# Predictions of a model fitted to DFT for real and hypothetical materials

Crystal, Space group, Theory, ρ [g/cm³]
La3Y2Sc4Al3N12, Cmcm, ML-r2SCAN+rVV10, 5.29